Compound & Symmetry & Theory & Electrical resistivity at 300 K [micro-ohm cm] \\
\hline
Ba2Pt9Au & Immm & ML-DFT-r2SCAN & 31 \\
Pt5OsSi & P4/mmm & ML-DFT-r2SCAN & 23 \\
Pt5S4 & P21/c & ML-DFT-PBEsol & 20 \\
Sc8GaC4 & C2/m & ML-DFT-r2SCAN & 90 \\
ScMgZn17 & C2/m & ML-DFT-PBEsol & 14 \\
MgIn2Ge2 & I4/mmm & ML-DFT-r2SCAN & 38 \\
Ca9Zn9Si4Ge2Pd3 & P63/mmc & ML-DFT-r2SCAN & 54 \\
InZr3Ti2 & P63/mmc & ML-DFT-r2SCAN & 121 \\
Na2RuAl4Ge2 & I4/mmm & ML-DFT-r2SCAN & 39 \\
LiHgGe3Mo9Pb2 & P4/mmm & ML-DFT-r2SCAN & 38 \\
NbWCo2 & P-1 & ML-DFT-PBEsol & 52 \\
ErHf2TaN & Cmc21 & ML-DFT-r2SCAN & 53 \\